Formula & Symmetry & Case & Method & Remark & Result \\
\hline
Fe5 Si6 V5 & #38 & neutral vanadium monovacancy, V-rich conditions & ML-r2SCAN & - & defect formation energy 1.81 eV \\
Ti7TaN8 & Fm-3m & Ta and Ti on each other's sites, charge: 0 & ML-r2SCAN & - & energy to exchange two nearby atoms -0.07 eV \\
melt-quenched amorphous Ga0.53Si0.47O1.305N0.287 & - & - & ML-r²SCAN with HSE06's shift & a learned potential made the glass; this method failed a lab check & predicted Tauc gap 4.17 eV \\
gallium fluoride (10-14) on hafnium oxide (001) (Pbca) & - & - & ML-r²SCAN+rVV10 with HSE06 band edges & - & valence offset (film less substrate) -2.51 eV \\
film of Zr3Nb on amorphous alumina, with 4.5 interfacial O atoms per nm² & - & - & ML-r2SCAN & a learned potential made the glass; this method failed a lab check & effective work function 3.68 eV \\
NaDySe2 & R-3m & Hf on Dy's site & ML-DD-RSH-CAM & further charges may be stable; 4f levels left out & transition level above valence band (+1/0) 2.71 eV \\
boron subarsenide (0001) on hexagonal molybdenum disulfide (0001) & - & - & ML-r²SCAN+rVV10 with HSE06 band edges & - & valence offset (film less substrate) -1.61 eV \\
Al1 Gd2 In1 O10 Si2 & #83 & - & ML-r²SCAN+rVV10 & - & shear modulus 76 GPa \\